FeNi3/SiGe(001) metal-semiconductor junction
functional: ML-r²SCAN with HSE06 band edges
remark: this method failed a lab check
electron barrier: 0.69 eV

tetragonal V8Co intermetallic in I4/mmm, tetragonal
functional: ML-r2SCAN
shear modulus: 45.9 GPa